Ba3CaGdV3TeO14 (space group P21/c) by ML-r2SCAN+U → distance to the next valence band of its spin 0.000 eV